Properties predicted by machine learning for known or invented materials

ML-r²SCAN+rVV10 predicts that Cs2Ge2Sb3 (space group P21/c) has an energy separation between the two highest valence bands of 0.02 eV.
ML-r²SCAN+rVV10 gives monoclinic Si8H13F2N3O3S (space group P21) an energy separation between the two highest valence bands of 0.01 eV.
ML-r²SCAN+rVV10 predicts that CdBr2 (space group P63mc) has an energy separation between the two highest valence bands of 0.00 eV.
ML-r²SCAN+rVV10 predicts that orthorhombic PaAuNaTe3 (space group Cmcm) has an energy separation between the two highest valence bands of 0.00 eV.
ML-r2SCAN meta-GGA predicts that orthorhombic Ca3H5Br (space group Cmcm) has an energy separation between the two highest valence bands of 1.00 eV.
ML-r²SCAN+rVV10 predicts that rhombohedral Ca2AgNaBr6 (space group R3) has an energy separation between the two highest valence bands of 0.00 eV.
ML-r2SCAN meta-GGA predicts that monoclinic SrSeO3 (space group P21/m) has an energy separation between the two highest valence bands of 0.02 eV.
ML-r2SCAN meta-GGA predicts that triclinic NbZr6GdO16 (space group P1) has an energy separation between the two highest valence bands of 0.07 eV.
ML-r²SCAN+rVV10 predicts that monoclinic NpNaH2Cl8 (space group C2/m) has an energy separation between the two highest valence bands of 0.21 eV.
ML-r2SCAN meta-GGA gives monoclinic NaAl2O6P (space group C2/c) an energy separation between the two highest valence bands of 0.04 eV.
ML-r2SCAN meta-GGA gives tetragonal ordered Rb0.5Na0.5ZnF3 (space group P4/mmm) an energy separation between the two highest valence bands of 0.02 eV.
ML-r²SCAN+rVV10 predicts that IrTe6Br3 (space group R-3c) has an energy separation between the two highest valence bands of 0.01 eV.